Estimated by a model fitted to DFT

1. fluorite-type CaF2 in Fm-3m, Ge_i diffusion, 2- charge state: ML-predicted DFT-HSE06 migration barrier 1.02 eV
2. β-Ga2O3 in C2/m, phosphorus-on-gallium substitution neighboring an indium-on-gallium substitution: surrogate DFT-HSE06 binding energy (In_Ga^0 + P_Ga^2+ → (In_Ga–P_Ga)^2+, energy released on pairing) 0.08 eV
3. wurtzite GaN in P63mc, Ba on Ga's site next to C on N's site: ML-DFT-HSE06 (remark: shallow levels aren't counted) (-/0) level's depth below the conduction band minimum 1.84 eV
4. anatase TiO2 in I41/amd, Ag on Ti's site next to Si on O's site: ML-predicted DFT-HSE06 binding energy (Ag_Ti^3- + Si_O^4+ → (Ag_Ti–Si_O)^+, energy released on pairing) 2.42 eV
5. 4H-SiC in P63mc, Li on C's site next to vanadium (V, which isn't a vacancy) on Si's site: ML-predicted DFT-HSE06 (remark: shallow levels aren't counted) acceptor ionization energy (-/0) 1.49 eV
6. fluorite CeO2, silicon-on-cerium substitution neighboring a cadmium-on-cerium substitution: estimated DFT-HSE06 binding energy (neutral pair from neutral constituents, energy released on pairing) 0.81 eV
7. zinc-blende CdTe in F-43m, Li on Cd's site next to interstitial Fe: ML-DFT-HSE06 binding energy (neutral pair from neutral constituents, energy released on pairing) 1.49 eV
8. AlAs, Au_i diffusion, 1- charge state: estimated DFT-HSE06 migration barrier 0.75 eV
9. HfO4Si in I4_1/amd, magnesium-on-silicon substitution neighboring an arsenic-on-silicon substitution: ML-estimated DFT-HSE06 (remark: shallow levels aren't counted) (3-/-) level relative to the valence band maximum 5.19 eV
10. 2H-WSe2 in P63/mmc, S on Se's site next to interstitial Li: ML-DFT-HSE06 binding energy (S_Se^0 + Li_i^+ → (S_Se–Li_i)^+, energy released on pairing) -0.03 eV
11. OZn, chromium interstitial neighboring a silicon-on-zinc substitution: ML-predicted DFT-HSE06 (remark: shallow levels aren't counted) (2+/3+) level relative to the valence band maximum 1.31 eV
12. α-quartz O2Si in P3_221, vanadium interstitial neighboring a carbon-on-oxygen substitution: ML-DFT-HSE06 binding energy (neutral pair from neutral constituents, energy released on pairing) 4.22 eV
13. monoclinic ZrO2 in P21/c, Ga on Zr's site next to Lu on Zr's site: surrogate DFT-HSE06 binding energy (neutral pair from neutral constituents, energy released on pairing) 1.42 eV
14. hexagonal La2O3 in P-3m1, In on La's site next to Sc on La's site: estimated DFT-HSE06 (remark: shallow levels aren't counted) (2-/0) level relative to the valence band maximum 4.66 eV
15. In2O3 in Ia-3, H migration by the interstitial mechanism, bixbyite, charge +1: estimated DFT-r2SCAN migration barrier 0.84 eV
16. HfO2 in Pca21, La on Hf's site next to interstitial F: surrogate DFT-HSE06 binding energy (La_Hf^- + F_i^- → (La_Hf–F_i)^2-, energy released on pairing) 0.47 eV
17. HfZrO4 in Pc, Ca on Hf's site next to Si on O's site, an ordered alloy: ML-estimated DFT-HSE06 (remark: shallow levels aren't counted) (4-/3-) level relative to the valence band maximum 3.96 eV
18. GaP, La_i diffusion, 3+ charge state: estimated DFT-r2SCAN migration barrier 1.47 eV
19. CuAu-I ordered In0.5Ga0.5As in P-4m2, vanadium interstitial neighboring a silicon-on-indium substitution, ordered alloy structure: ML-DFT-HSE06 binding energy (Si_In^+ + vanadium_i^+ → (Si_In–vanadium_i)^2+, energy released on pairing) -0.12 eV
20. AsGa, lithium interstitial neighboring the arsenic vacancy: surrogate DFT-HSE06 (remark: shallow levels aren't counted) (2-/0) level relative to the valence band maximum 1.24 eV
21. corundum Al2O3 in R-3c, vacancy-assisted diffusion of substitutional bromine on oxygen sites, 3+ charge state: ML-predicted DFT-r2SCAN migration barrier 2.52 eV
22. bixbyite O3Sc2 in Ia-3, vacancy-assisted diffusion of substitutional carbon on oxygen sites, neutral charge state: surrogate DFT-r2SCAN migration barrier 2 eV
23. AlN, scandium-on-aluminum substitution neighboring an arsenic-on-nitrogen substitution: ML-DFT-HSE06 (remark: shallow levels aren't counted) (2+/3+) level relative to the valence band maximum 0.55 eV
24. wurtzite BeO in P6_3mc, beryllium vacancy neighboring a germanium-on-beryllium substitution: ML-DFT-HSE06 binding energy (Ge_Be^2+ + V_Be^0 → (Ge_Be–V_Be)^2+, energy released on pairing) 0.51 eV